Predictions of a model fitted to DFT for possibly hypothetical materials (not simulated directly)

BaLiSnGe (R-3) was studied in ML-DFT (r2SCAN), where its resistivity ρ at 300 K equals 78 μΩ-cm. Within ML-DFT (r2SCAN), La₈Bi₅Te₂S (I4mm) is found to have a resistivity ρ at 300 K of 50 μΩ-cm. MgInZn₄ (F-43m) was studied in ML-DFT (r2SCAN), where its resistivity ρ at 300 K equals 10.6 μΩ-cm. VBi3C2Se (I-4) was studied in ML-DFT (PBEsol), where its resistivity ρ at 300 K equals 38.1 μΩ-cm. Within ML-DFT (PBEsol), ScPt₃ (Pm-3m) is found to have a resistivity ρ at 300 K of 14.0 μΩ-cm. Li₈Mg₁₂Fe₅Si₃C₂ (P4/mcc) was studied in ML-DFT (r2SCAN), where its resistivity ρ at 300 K equals 36.5 μΩ-cm. Within ML-DFT (PBEsol), SiAl (Pm-3m) is found to have a resistivity ρ at 300 K of 6.9 μΩ-cm. Y₂TiN₂ (P-3m1) was studied in ML-DFT (PBEsol), where its resistivity ρ at 300 K equals 27.8 μΩ-cm.